Neural-network predictions for materials that may not exist.

Compound; Method; Remark; Predicted Tauc gap [eV]
a-Te-Ga-Ge (25 at.% Ga and 8 at.% Ge, balance Te); ML-r²SCAN with HSE06's shift; "a learned potential made the glass; this method failed a lab check"; 0.73